orthorhombic Sr$_2$GeO$_4$ [Pnma], strontium self-interstitial, in the growth that favours it most
functional: ML-r²SCAN with HSE06 band edges
remark: further charges may be stable
defect formation enthalpy with the Fermi energy at midgap: 1.27 eV

monoclinic AgZnGaTe$_3$ [Cc]
functional: ML-HSE06
electronic dielectric constant: 8.4

orthorhombic Mg$_2$Ga$_2$O$_5$ [Fmmm], magnesium vacancy, in the growth that favours it most
functional: ML-r²SCAN with HSE06 band edges
remark: further charges may be stable
defect formation enthalpy with the Fermi energy at midgap: 2.37 eV

ruthenium aluminide (110)/sodium tantalate (120) (orthorhombic perovskite type)
functional: ML-r²SCAN+rVV10 with HSE06 band edges
barrier height Φ$_{Bn}$: 0.32 eV

hexagonal In$_4$Si$_8$Ni$_3$Bi$_9$ [P6$_3$/mcm]
functional: ML-r2SCAN
orientation-averaged linear expansion coefficient α(300 K): 15.6 ×10⁻⁶ K⁻¹

body-centered cubic Rh, rhodium vacancy migration, path: the easiest
functional: ML-r²SCAN on a learned potential's paths
E$_m$: 1.75 eV

Ni$_{0.51}$Hf$_{0.3}$Au$_{0.19}$ metallic glass
functional: ML-r2SCAN
remark: a learned potential made the glass
ΔE$_f$: -0.35 eV per atom

triclinic Sr$_3$Sn$_2$Se$_5$ [P1], (10$\bar{1}$) surface plane
functional: ML-r²SCAN+rVV10
IP: 4.24 eV

a-Mo$_{0.35}$N$_{0.34}$B$_{0.31}$ (3.011 g/cc)
functional: ML-r²SCAN+rVV10
remark: a learned potential made the glass
ΔE$_f$: -0.31 eV per atom

junction between In$_{0.5}$Al$_{0.125}$Ga$_{0.375}$As and InAlAs (In fraction 0.25), coherently strained to (001)-oriented InP
functional: ML-HSE06 with spin–orbit coupling
remark: this method failed a lab check
conduction band lineup (In$_{0.25}$Al$_{0.75}$As measured from In$_{0.5}$Al$_{0.125}$Ga$_{0.375}$As): 0.69 eV

orthorhombic RbLaF$_4$ [Pnma], (212) surface plane, from the bulk band edges
functional: ML-r2SCAN
IP: 8.11 eV

thallium(0001)/silicon carbide (11$\bar{2}$0) (4H structure)
functional: ML-r²SCAN+rVV10
remark: this method failed a lab check
separation work: 1.23 J/m^2

Th2TcAl3 [P63/mmc], (11-20) surface
functional: ML-r2SCAN
surface energy per unit area: 1.47 J/m^2

Al, dilute Nb impurity
functional: ML-r2SCAN
solution enthalpy referenced to the pure solute element: -1.10 eV

Pm-3m NiAl(110) on I4/mmm Sr4As2O(001)
functional: ML-r²SCAN+rVV10 with HSE06 band edges
remark: this method failed a lab check
barrier height Φ$_{Bn}$: 0.55 eV

strontium fluoride (111) deposited on lutetium niobate (110)
functional: ML-r²SCAN+rVV10 with HSE06 band edges
valence band lineup (SrF$_2$ measured from LuNbO$_4$): -2.93 eV